Surrogate-model predictions

| compound | method | remark | work of separation [J/m²] |
|---|---|---|---|
| Fm-3m LaSe(100) on F-43m BeTe(110) | ML-r²SCAN+rVV10 | this method failed a lab check: work of separation | 0.56 |
| GdVO4(110) [I41/amd]/Sr4As2O(001) [I4/mmm] interface | ML-r²SCAN+rVV10 | - | 0.78 |
| P-3m1 Co2AlSi2(01-11) on Pm-3m LuMg(100) | ML-r²SCAN+rVV10 | - | 3.25 |
| Sr(001) on WSi2(001) (molybdenum disilicide structure) | ML-r²SCAN+rVV10 | this method has passed no lab check, and failed one on pairs that react | 2.16 |
| TbHg(100) [Pm-3m]/PrCd(100) [Pm-3m] interface | ML-r²SCAN+rVV10 | - | 2.59 |
| I4/mcm W2B(001) on Fm-3m Rh(100) | ML-r²SCAN+rVV10 | - | 6.86 |
| Pt3Ge(211) [I4/mcm]/Mg(10-10) [P63/mmc] interface | ML-r²SCAN+rVV10 | - | 3.23 |
| CsPbBr3(100) [Pm-3m]/SnO(001) [P4/nmm] interface | ML-r²SCAN+rVV10 | - | 0.31 |
| P6/mmm HfB2(11-20) on P-1 HfZrO4(101) [baddeleyite (-101)] | ML-r²SCAN+rVV10 | this method failed a lab check: work of separation | 3 |
| PbS(110) [Fm-3m]/CsGeI3(11-20) [R3m] interface | ML-r²SCAN+rVV10 | - | 0.28 |
| TaC(100) [Fm-3m]/TiSi2(010) [Cmcm] interface | ML-r²SCAN+rVV10 | - | 2.67 |
| ScSi(001) [Cmcm]/BaTiO3(100) [P4mm] interface | ML-r²SCAN+rVV10 | this method failed a lab check: work of separation | 1.6 |